Machine-learning estimates, not calculations

Formula  Method  Remark  Result
hexagonal ScB<sub>2</sub> (11-20) on top of cubic Li<sub>2</sub>Se (111)  estimated r2SCAN+rVV10  this method failed a lab check: work of separation  work of separation per unit area 1.03 J/m^2
monoclinic BiO<sub>2</sub> (100) on top of wurtzite-derived Zn<sub>2</sub>PN<sub>3</sub> (100)  estimated r2SCAN+rVV10  -  work of separation per unit area 1.36 J/m^2
tetragonal Nb<sub>3</sub>B<sub>2</sub> (110) on top of hexagonal ScB<sub>2</sub> (11-20)  estimated r2SCAN+rVV10  -  work of separation per unit area 4.45 J/m^2
C49 ZrSi<sub>2</sub> (021) on top of cubic BaTe (100)  estimated r2SCAN+rVV10  this method failed a lab check: work of separation  work of separation per unit area 0.55 J/m^2
2H delafossite AgAlO<sub>2</sub> (10-10) on top of tetragonal LaOBr (001)  estimated r2SCAN+rVV10  -  work of separation per unit area 0.27 J/m^2
cubic Fe<sub>4</sub>N (100) on top of hexagonal Ta<sub>5</sub>N<sub>6</sub> (0001)  estimated r2SCAN+rVV10  -  work of separation per unit area 2.84 J/m^2
tetragonal Mo<sub>2</sub>N (101) on top of orthorhombic PtGe<sub>2</sub> (110)  estimated r2SCAN+rVV10  -  work of separation per unit area 3.85 J/m^2
tetragonal Ta<sub>2</sub>Ni (110) on top of cubic CsCl (100)  estimated r2SCAN+rVV10  this method failed a lab check: work of separation  work of separation per unit area 0.97 J/m^2
tetragonal WB (001) on top of cubic V<sub>3</sub>Si (100)  estimated r2SCAN+rVV10  -  work of separation per unit area 4.37 J/m^2
MAX-phase Ti<sub>2</sub>GaN (0001) on top of tetragonal Sr<sub>2</sub>ZnN<sub>2</sub> (001)  estimated r2SCAN+rVV10  this method failed a lab check: work of separation  work of separation per unit area 0.93 J/m^2
MgCu2-type ScNi<sub>2</sub> (111) on top of α-BaCu<sub>2</sub>Se<sub>2</sub> (001)  estimated r2SCAN+rVV10  this method failed a lab check: work of separation  work of separation per unit area 3.01 J/m^2
CsCl-type VTc (100) on top of trigonal SiO<sub>2</sub> (10-11)  estimated r2SCAN+rVV10  this method failed a lab check: work of separation  work of separation per unit area 2.99 J/m^2
C-type Lu<sub>2</sub>Si<sub>2</sub>O<sub>7</sub> (010) on top of tetragonal GeO<sub>2</sub> (100)  estimated r2SCAN+rVV10  -  work of separation per unit area 0.64 J/m^2
monoclinic Nb<sub>2</sub>Se (100) on top of hexagonal close-packed Lu (0001)  estimated r2SCAN+rVV10  -  work of separation per unit area 2.63 J/m^2
Au (001) in contact with BeO (11−20)  estimated r2SCAN+rVV10  this method failed a lab check: a work of adhesion's change between two substrates  interface separation energy 0.56 J/m^2
RuAl (110) in contact with ZrSiO<sub>4</sub> (100)  estimated r2SCAN+rVV10  this method failed a lab check: a work of adhesion's change between two substrates  interface separation energy 1.08 J/m^2